Estimated by a model fitted to DFT

| compound | space group | system | method | remark | energy of the -2/-3 transition above the valence band top [eV] |
|---|---|---|---|---|---|
| beta-Si3N4 | P63/m | complex of barium on the silicon site and a Mn_Si substitution | surrogate HSE06 | shallow levels aren't counted | 3.53 |